R3c Ag3PS3 has an ML-estimated refractive index of approximately 2.61.